ML estimates for real and hypothetical materials.

When the (010) face of ThOs2P2 [C2/c, #15] is calculated with ML-r2SCAN, the WF is 4.03 eV.
We ran ML-r2SCAN on neutral Vac_C in La6C5F [P3m1, #156] (C-rich) and found that its defect formation energy is 0.91 eV.